Estimated by a model fitted to DFT

With surrogate r2SCAN+rVV10, we obtain for the interface between Ce (111) and O-terminated PdCoO2 (0001) (delafossite type) (remark: this method has passed no lab check, and failed one on pairs that react) a work of separation (WoS) of 5.19 J/m².

With surrogate r2SCAN+rVV10, we obtain for the P4/mmm FeNi (001)/Fd-3m YNi2 (111) interface a work of interfacial separation of 3.11 J/m².